Estimated by a model fitted to DFT

## HfSiO4 in I41/amd, vanadium migration by the interstitial mechanism, zircon-type, charge +3
ML-predicted DFT-HSE06 results
migration barrier: 0.82 eV

## anatase TiO₂, interstitial iron (Feᵢ) diffusion, neutral charge state
surrogate DFT-HSE06 results
migration barrier: 0.85 eV

## 4H-SiC in P6₃mc, complex formed by magnesium at the silicon position and titanium at the carbon position
ML-estimated DFT-HSE06 results
E_b for (Mg_Si-Ti_C)[2-] formed from Mg_Si[2-] + Ti_C[0] (positive = bound): 0.21 eV

## SnO2 in P42/mnm, W migration by the vacancy mechanism, rutile, on Sn's site, paired with a vacancy of Sn, charge -3
ML-predicted DFT-r2SCAN results
migration barrier: 3.73 eV

## beta-Ga2O3 in C2/m, Ca on Ga's site next to Y on Ga's site
surrogate DFT-HSE06 results
E_b for (Ca_Ga-Y_Ga)[-] formed from Ca_Ga[-] + Y_Ga[0] (positive = bound): 0.01 eV

## sapphire (Al₂O₃), complex formed by iron at the aluminum position and zirconium at the aluminum position
ML-DFT-HSE06 results
E_b for Fermi energy at mid-gap (positive = bound): 0.82 eV

## GaAs, interstitial palladium (Pdᵢ) diffusion, neutral charge state
ML-estimated DFT-r2SCAN results
migration barrier: 0.39 eV

## AlAs in F-43m, Ga migration by the interstitial mechanism, zinc-blende, charge +1
estimated DFT-r2SCAN results
migration barrier: 1.16 eV

## ZnSe in F-43m, S migration by the interstitial mechanism, zinc-blende, charge -2
ML-estimated DFT-r2SCAN results
migration barrier: 1.17 eV

## o-HfO₂ in Pca2₁, complex formed by phosphorus at the hafnium position and hydrogen in an interstitial position
ML-predicted DFT-HSE06 results
E_b for (P_Hf-Hᵢ)[2+] formed from P_Hf[+] + Hᵢ[+] (positive = bound): 0.61 eV

## zinc-blende ZnS, titanium–vacancy pair moving on the zinc sublattice, 2- charge state
ML-DFT-r2SCAN results
migration barrier: 1.49 eV

## InGaZnO₄ in P2/m, complex formed by silicon at the indium position and a native oxygen interstitial, long-range-ordered alloy
ML-DFT-HSE06 results
E_b for (Si_In-Oᵢ)[+] formed from Si_In[+] + Oᵢ[0] (positive = bound): 0.53 eV

## wurtzite BeO in P6₃mc, complex formed by selenium at the oxygen position and a missing beryllium atom
ML-DFT-HSE06 results
E_b for (Se_O-V_Be)[2+] formed from Se_O[+] + V_Be[+] (positive = bound): 5.1 eV

## zinc-blende SiGe in F-43m, C on Si's site next to Se on Ge's site, an ordered alloy
ML-predicted DFT-HSE06 results
remark: shallow levels aren't counted
charge-state transition level (+/0) referenced to the VBM: 0.52 eV

## β-Si3N4 in P63/m, As on Si's site next to P on Si's site
surrogate DFT-HSE06 results
E_b for Fermi energy at mid-gap (positive = bound): -0.05 eV

## molybdenite (MoS₂) in P6₃/mmc, complex formed by carbon at the sulfur position and sodium at the molybdenum position
ML-estimated DFT-HSE06 results
E_b for neutral pair from neutral constituents (positive = bound): 1.91 eV